These calculated values have been blurred a little, so none is exact.

Approximate r²SCAN energy barrier for migration within the (0 0 1) plane for Si migration by the vacancy mechanism in Al2O3 (R-3c, corundum, on Al's site, paired with a vacancy of Al, charge -2): 2.55 eV.
Q: What is the approximate HSE segregation energy from bulk In$_{0.25}$Ga$_{0.75}$As for the Cd-for-Ga or Cd-for-In substitution at the heterointerface of In$_{0.25}$Ga$_{0.75}$As on (001)-oriented GaAs (sheet concentration of 1.56×10¹⁴ atoms/cm²)? A: about 0.05 eV.
Method: approximate r²SCAN; property: unrelaxed interfacial separation energy per unit area; structure: crystalline Mo3Ti on amorphous Al2O3 with 2 O/nm² between them (remark: a learned potential made the glass); value: about 2.03 J/m^2.
Using approximate HSE, we find that the binding energy (Ge$_\text{Al}$[+1] + Ge$_\text{Al}$[+1] -> (Ge$_\text{Al}$-Ge$_\text{Al}$)[+2], positive means attraction) for Ge on Al's site next to Ge on Al's site in α-Al2O3 (R-3c) is about -0.49 eV.
With exchange and correlation described by approximate r²SCAN, the E$_{mig}$ along [0 0 1] for Ru$_\text{i}$ diffusion in α-quartz GeO$_2$ (#152, charge state +1, unpaired electrons: 3) is about 0.0 eV.
Q: What is the approximate r²SCAN activation barrier for 3D migration (upper bound) for Sb$_\text{i}$ diffusion in wurtzite AlN (#186, charge state -1) (remark: r2SCAN's barrier changed by +0.52 eV from the smaller supercell to the larger, so it may not be converged in the cell's size)? A: 1.87 eV.
The charge-state transition level (-2/0) referenced to the VBM for Ge on La's site next to interstitial H in hexagonal La2O3 (P-3m1) (remark: the host may rearrange around Ge_La–H_i(0); the host may rearrange around Ge_La–H_i(-2)), according to approximate PBE0, is about 4.1 eV.
In approximate r²SCAN, the E$_{seg}$ (from bulk Si) associated with Se in place of Ge or Si at the interface of Ge on Si(110) (0.8×10¹⁴ per cm²) is -0.12 eV.
The approximate r2SCAN+rVV10 with HSE06 band edges data give the CBO (Mo$_{0.25}$W$_{0.75}$Te$_2$ relative to WSe$_2$) for a bilayer with Mo$_{0.25}$W$_{0.75}$Te$_2$ on top of WSe$_2$ as -0.2 eV.
System: P63/mmc MoS2(0001) on F-43m CdSe(111)A; functional: approximate r2SCAN+rVV10 with HSE06 band edges; CBO (MoS$_2$ relative to CdSe): about -0.5 eV.
The value we adopt for the approximate HSE segregation energy from bulk GaAs of B in place of Al or Ga at the interface of Al0.25Ga0.75As on GaAs(001) (1.56×10¹⁴ per cm²) is 0.0 eV.
Property: highest saddle-point energy for solute jumps; system: vacancy-assisted diffusion of substitutional beryllium on zinc sites in zinc-blende ZnTe (#216, charge state -2); approximate HSE value: about 1.68 eV.
[approximate HSE] The CBO (Al$_{0.5}$Ga$_{0.5}$As relative to GaAs) for the interface between Al$_{0.5}$Ga$_{0.5}$As and the GaAs(001) substrate is about 0.29 eV.
Approximate HSE binding energy (E$_F$ at midgap, positive means attraction) for Al$_\text{In}$–Ge$_\text{In}$ in bixbyite In$_2$O$_3$ (#206): about -0.24 eV.
